compound	space group	method	light transmittance τv of a 10 nm layer [%]
Fe12BP5	P-62m	ML-r²SCAN	20.1